Machine-learning estimates, not calculations

formula & method & remark & result \\
\hline
Cmcm HfSi2(010) on R-3m B(01-12) & estimated r2SCAN+rVV10 & this method failed a lab check: work of separation & work per unit area to separate the interface into two free surfaces 4.6 J m-2 \\
P2/c ZnWO4(010) on R-3m BaTiF6(01-12) & estimated r2SCAN+rVV10 & - & work per unit area to separate the interface into two free surfaces 0.6 J m-2 \\
P-6m2 WC(11-20) on R-3m Al4C3(0001) & estimated r2SCAN+rVV10 & this method failed a lab check: work of separation & work per unit area to separate the interface into two free surfaces 2.6 J m-2 \\
Pnma Ni2Ge(001) on Pnma Co2Si(100) & estimated r2SCAN+rVV10 & - & work per unit area to separate the interface into two free surfaces 4.6 J m-2 \\
film of Sr$_2$Nb$_5$O$_9$(001) on titanium dioxide (100) [P4$_2$/mnm] & estimated r2SCAN+rVV10 & this method failed a lab check: work of separation & work per unit area to separate the interface into two free surfaces 1.7 J m-2 \\
film of Zr$_9$S$_2$(001) on Ba$_2$OTe(001) & estimated r2SCAN+rVV10 & this method failed a lab check: work of separation & work per unit area to separate the interface into two free surfaces 1 J m-2 \\
osmium(0001) coating on lithium tantalate (10$\bar{1}$0) (lithium niobate structure) & estimated r2SCAN+rVV10 & this method failed a lab check: a work of adhesion's change between two substrates & reversible work per unit area to separate the interface into two free surfaces 1.4 J m-2 \\
film of TmTl(110) on cubic cadmium selenide (100) & estimated r2SCAN+rVV10 & this method failed a lab check: work of separation & work per unit area to separate the interface into two free surfaces 1.4 J m-2 \\
Pm-3m MgAg(110) on R-3c Ni3C(10-14) & estimated r2SCAN+rVV10 & - & work per unit area to separate the interface into two free surfaces 3 J m-2 \\
film of hafnium disilicide (010) on silver(III) oxide (010) & estimated r2SCAN+rVV10 & this method failed a lab check: work of separation & work per unit area to separate the interface into two free surfaces 10 J m-2 \\
film of hafnium carbide (100) on NbGa$_3$(112) & estimated r2SCAN+rVV10 & - & work per unit area to separate the interface into two free surfaces 2.2 J m-2 \\
Cu(001) on TiB(210) (FeB structure) & estimated r2SCAN+rVV10 & this method has passed no lab check, and failed one on pairs that react & reversible work per unit area to separate the interface into two free surfaces 3.7 J m-2 \\
P-421c Pd4S(100) on F-43m BN(110) & estimated r2SCAN+rVV10 & this method failed a lab check: work of separation & work per unit area to separate the interface into two free surfaces 1.5 J m-2 \\
film of silver gallium telluride (110) on lithium niobate (11$\bar{2}$0) & estimated r2SCAN+rVV10 & - & work per unit area to separate the interface into two free surfaces 0.5 J m-2 \\
film of FeNi$_3$(111) on tin(100) & estimated r2SCAN+rVV10 & - & work per unit area to separate the interface into two free surfaces 2.8 J m-2 \\
bismuth(0001) coating on zirconia(001) (tetragonal zirconia structure) & estimated r2SCAN+rVV10 & this method failed a lab check: a work of adhesion's change between two substrates & reversible work per unit area to separate the interface into two free surfaces 0.3 J m-2 \\
film of NaErS$_2$(0001) on dysprosium chloride (021) & estimated r2SCAN+rVV10 & - & work per unit area to separate the interface into two free surfaces 0.4 J m-2 \\
Im-3m Ta(110) on R-3 ZnGeO3(0001) & estimated r2SCAN+rVV10 & this method failed a lab check: work of separation & work per unit area to separate the interface into two free surfaces 1.6 J m-2 \\
film of pentatitanium trisilicide (0001) on magnesium iodide (0001) & estimated r2SCAN+rVV10 & this method failed a lab check: work of separation & work per unit area to separate the interface into two free surfaces 0.6 J m-2 \\
film of Pd$_3$Sn(110) on Nb$_2$Se(100) & estimated r2SCAN+rVV10 & - & work per unit area to separate the interface into two free surfaces 2.5 J m-2 \\
film of Nb$_3$Si$_2$(111) on titanium trialuminide (001) & estimated r2SCAN+rVV10 & - & work per unit area to separate the interface into two free surfaces 3.4 J m-2 \\
Pnma SnS(100) on Fm-3m Li3Sb(111) & estimated r2SCAN+rVV10 & - & work per unit area to separate the interface into two free surfaces 0.6 J m-2 \\
P-6m2 NbN(10-11) on R-3 CaPdF6(11-20) & estimated r2SCAN+rVV10 & this method failed a lab check: work of separation & work per unit area to separate the interface into two free surfaces 4.6 J m-2 \\
film of TmMg(100) on silicon(110) & estimated r2SCAN+rVV10 & this method failed a lab check: work of separation & work per unit area to separate the interface into two free surfaces 3.2 J m-2 \\